Machine-learning estimates, not calculations

Q: What does ML-estimated r²SCAN+rVV10 give for PtGe₂(110)/Si(100) (remark: this method failed a lab check: work of separation)?
A: The ideal work of separation (W_sep) is 1.9 J/m2.

Task: estimate the ML-estimated r²SCAN+rVV10 result for Immm RbO(001) on Pnma CaZrO3(001).
Answer: ideal work of separation (W_sep) 0.26 J/m2

Task: estimate the ML-estimated r²SCAN+rVV10 result for I4/mcm Pt3Ge(101) on I-4 Ti3Ge(101).
Answer: ideal work of separation (W_sep) 4.52 J/m2

Task: estimate the ML-estimated r²SCAN+rVV10 result for NbIr₃(111)/Pt₃Ge(101).
Answer: ideal work of separation (W_sep) 4.65 J/m2

Q: What does ML-estimated r²SCAN+rVV10 give for LiZnP(110)/BaMoO₄(001)?
A: The ideal work of separation (W_sep) is 0.79 J/m2.

Task: estimate the ML-estimated r²SCAN+rVV10 result for NiSi(011)/TmAu(100).
Answer: ideal work of separation (W_sep) 3.43 J/m2

Task: estimate the ML-estimated r²SCAN+rVV10 result for Fm-3m Al(100) on Fd-3m LaPt2(100).
Answer: ideal work of separation (W_sep) 3.26 J/m2

Task: estimate the ML-estimated r²SCAN+rVV10 result for I4/mmm TiAl3(001) on P4/mmm BaNb4O6(001).
Answer: ideal work of separation (W_sep) 1.96 J/m2

Q: What does ML-estimated r²SCAN+rVV10 give for PdGa(100)/fcc Co(100)?
A: The ideal work of separation (W_sep) is 3.51 J/m2.

Task: estimate the ML-estimated r²SCAN+rVV10 result for P63/mmc Mg(0001) on I4/mcm CsN3(100) (remark: this method failed a lab check: work of separation).
Answer: ideal work of separation (W_sep) 0.43 J/m2

Q: What does ML-estimated r²SCAN+rVV10 give for P-62m TaN(10-10) on I4/mcm Zr2Si(101)?
A: The ideal work of separation (W_sep) is 3.96 J/m2.

Task: estimate the ML-estimated r²SCAN+rVV10 result for Ti₂O₃(11-20)/PbTe(100) (remark: this method failed a lab check: work of separation).
Answer: ideal work of separation (W_sep) 0.71 J/m2

Q: What does ML-estimated r²SCAN+rVV10 give for I4/mmm NbGa3(101) on R-3m NaHF2(11-20) (remark: this method failed a lab check: work of separation)?
A: The ideal work of separation (W_sep) is 0.63 J/m2.

Q: What does ML-estimated r²SCAN+rVV10 give for SrIn₂P₂(0001)/GeSb₂Te₄(0001)?
A: The ideal work of separation (W_sep) is 1.06 J/m2.

Task: estimate the ML-estimated r²SCAN+rVV10 result for the Ag(001)/W₂C(101) interface (remark: this method has passed no lab check, and failed one on pairs that react).
Answer: separation work 2.63 J/m2

Q: What does ML-estimated r²SCAN+rVV10 give for CaTi₂O₄(001)/Na(100)?
A: The ideal work of separation (W_sep) is 0.58 J/m2.

Q: What does ML-estimated r²SCAN+rVV10 give for Fm-3m CaF2(110) on R-3m Sr3V2O8(01-12)?
A: The ideal work of separation (W_sep) is 1.05 J/m2.

Task: estimate the ML-estimated r²SCAN+rVV10 result for Ni₂B(211)/VN(100).
Answer: ideal work of separation (W_sep) 2.44 J/m2

Q: What does ML-estimated r²SCAN+rVV10 give for the Fe(110)/N-terminated Ti₃AlN(001) interface (remark: this method has passed no lab check, and failed one on pairs that react)?
A: The separation work is 3.67 J/m2.

Task: estimate the ML-estimated r²SCAN+rVV10 result for AuSn(10-10)/Nb₃B₂(110).
Answer: ideal work of separation (W_sep) 3.06 J/m2

Q: What does ML-estimated r²SCAN+rVV10 give for I4/mcm CuAl2(101) on Pmmn Ag3Sn(100)?
A: The ideal work of separation (W_sep) is 1.87 J/m2.

Task: estimate the ML-estimated r²SCAN+rVV10 result for YH₂(110)/AgI(110) (remark: this method failed a lab check: work of separation).
Answer: ideal work of separation (W_sep) 1.18 J/m2

Q: What does ML-estimated r²SCAN+rVV10 give for P6/mmm ZrB2(11-20) on Cmce P(010) (remark: this method failed a lab check: work of separation)?
A: The ideal work of separation (W_sep) is 1.82 J/m2.

Task: estimate the ML-estimated r²SCAN+rVV10 result for the W(110)/BaF₂(111) interface (remark: this method failed a lab check: a work of adhesion's change between two substrates).
Answer: separation work 0.73 J/m2